Estimates for ideal, clean interfaces

Crystal	Theory	Remark	Result
interface between Sn(100) and MgSiN2(100)	ML-r²SCAN+rVV10	this method failed its lab check	ideal work of separation (W_sep) 1.23 J m⁻²
I-4 ZnAl2Te4(100) on Fd-3m ZnCr2O4(100)	ML-r²SCAN+rVV10	-	separation work 1.72 J m⁻²
trigonal SrMg2N2(10-11) grown on tetragonal ScPO4(110)	ML-r²SCAN+rVV10	-	separation work 0.64 J m⁻²
monoclinic Ga2Se3(010) grown on rhombohedral SrCN2(01-12)	ML-r²SCAN+rVV10	-	separation work 0.89 J m⁻²
C2/m BaBiO3(10-1) on Fm-3m PbSe(110)	ML-r²SCAN+rVV10	-	separation work 0.83 J m⁻²
hexagonal Ti2AlC(0001) grown on monoclinic Zn2V2O7(111)	ML-r²SCAN+rVV10	this method failed a lab check: work of separation	separation work 3.98 J m⁻²
C15 LuIr2(110) grown on tetragonal FeGa3(101)	ML-r²SCAN+rVV10	this method failed a lab check: work of separation	separation work 3.88 J m⁻²
orthorhombic Ag3Sn(001) grown on β-BeO2H2(001)	ML-r²SCAN+rVV10	this method failed a lab check: work of separation	separation work 0.34 J m⁻²
Pt3Sn(111) on TaSi2(10−11) (C40 structure)	ML-r²SCAN+rVV10	this method has passed no lab check, and failed one on pairs that react	ideal work of separation (W_sep) 3.47 J m⁻²
rhombohedral Ba3As2O8(0001) grown on monoclinic NiPS3(001)	ML-r²SCAN+rVV10	-	separation work 0.37 J m⁻²
hexagonal BeO(10-10) grown on β-BeO2H2(001)	ML-r²SCAN+rVV10	-	separation work 1.16 J m⁻²
tetragonal W5Si3(110) grown on rhombohedral RbLaS2(10-11)	ML-r²SCAN+rVV10	this method failed a lab check: work of separation	separation work 0.89 J m⁻²